Surrogate-model predictions

Formula & Method & Remark & Ideal work of separation [J/m^2] \\
\hline
Zr$_5$Te$_4$(100) on an YSi(010) substrate & ML-r2SCAN+rVV10 & - & 0.83 \\
AgGaTe$_2$(103) on a WS$_2$(0001) substrate & ML-r2SCAN+rVV10 & - & 0.21 \\
Ac(100) on a TaSi$_2$(0001) substrate & ML-r2SCAN+rVV10 & - & 2.56 \\
NbO(110) on a BaCu$_2$O$_2$(001) substrate & ML-r2SCAN+rVV10 & this method failed a lab check: work of separation & 1.63 \\
CoB(001) on a Ti$_3$AlC(111) substrate & ML-r2SCAN+rVV10 & - & 5.95 \\
Au(001) on top of La$_2$O$_3$(0001) & ML-r2SCAN+rVV10 & this method failed a lab check: a work of adhesion's change between two substrates & 0.87 \\
Fdd2 Y3Ge5(001) on I41/amd TiO2(112) & ML-r2SCAN+rVV10 & this method failed a lab check: work of separation & 0.95 \\
MgSe$_2$(100) on a BeO(11$\bar{2}$0) substrate & ML-r2SCAN+rVV10 & - & 0.43 \\
Ca(110) on a TbMg(100) substrate & ML-r2SCAN+rVV10 & - & 1.47 \\
Cmcm BaPd(010) on Pm-3m LaZn(111) & ML-r2SCAN+rVV10 & - & 1.19 \\
P63/mmc YSF(10-10) on Fm-3m NaCl(110) & ML-r2SCAN+rVV10 & - & 0.55 \\
ThSe(100) on an YSF(10$\bar{1}$0) substrate & ML-r2SCAN+rVV10 & this method failed a lab check: work of separation & 0.55 \\
Ni$_3$S$_2$(10$\bar{1}$1) on a TiH$_2$(101) substrate & ML-r2SCAN+rVV10 & - & 1.67 \\
HfC(100) on a NdCd(111) substrate & ML-r2SCAN+rVV10 & - & 1.9 \\
PdHg(110) on a Bi(01$\bar{1}$2) substrate & ML-r2SCAN+rVV10 & - & 1.17 \\
Fm-3m TaN(100) on R-3m Bi(0001) & ML-r2SCAN+rVV10 & - & 0.91 \\
WB$_2$(0001) on a TaGe$_2$(0001) substrate & ML-r2SCAN+rVV10 & - & 5.23 \\
Cr(100) on a CdTe(111)A substrate & ML-r2SCAN+rVV10 & this method failed a lab check: work of separation & 1.41 \\
I4/mcm Ta2Ni(110) on F-43m InP(100) & ML-r2SCAN+rVV10 & this method failed a lab check: work of separation & 3.77 \\
Ti$_2$O$_3$(0001) on a HoHg(111) substrate & ML-r2SCAN+rVV10 & - & 2.99 \\
CaTi$_2$O$_4$(010) on a Zr$_3$AlN(010) substrate & ML-r2SCAN+rVV10 & - & 3.1 \\
GeSe(100) on an AlSb(111)B substrate & ML-r2SCAN+rVV10 & - & 0.65 \\
YNi$_2$(100) on a Ba$_4$As$_2$O(001) substrate & ML-r2SCAN+rVV10 & this method failed a lab check: work of separation & 1.86 \\
Co(0001) on NaCl(110) (rock salt structure) & ML-r2SCAN+rVV10 & this method failed a lab check: a work of adhesion's change between two substrates & 0.62 \\
Mg(0001) on Si3N4(10−10) (β-silicon nitride structure) & ML-r2SCAN+rVV10 & this method failed its lab check & 1.14 \\
Im-3m Li(100) on P63/mmc NiSb(10-11) & ML-r2SCAN+rVV10 & - & 2.01 \\
R32 Ni3Se2(10-11) on Pbam Ti9Se2(010) & ML-r2SCAN+rVV10 & - & 1.87 \\
W$_5$Si$_3$(100) on a Mo$_5$Si$_3$(100) substrate & ML-r2SCAN+rVV10 & - & 5.8 \\
cubic CuI(100) on a BaSnO$_3$(110) substrate & ML-r2SCAN+rVV10 & - & 0.74 \\
Y$_6$WO$_{12}$(01$\bar{1}$2) on a MnF$_2$(100) substrate & ML-r2SCAN+rVV10 & - & 1.13 \\
Fm-3m Au(100) on P6/mmm YCo5(10-10) & ML-r2SCAN+rVV10 & - & 3.09 \\
KCl(100) on a CdTe(100) substrate & ML-r2SCAN+rVV10 & - & 0.32 \\